# Learned estimates of DFT results for possibly hypothetical materials (not first-principles results)

Er4Cu2AgAl (R-3m) was studied in ML-DFT-r2SCAN, where its imaginary part of the interband dielectric function at 1.25 eV equals 16.1.
Within ML-DFT-r2SCAN, Nb3Mo2Cu (P4/mmm) is found to have a reflectivity at 650 nm of 63.2 %.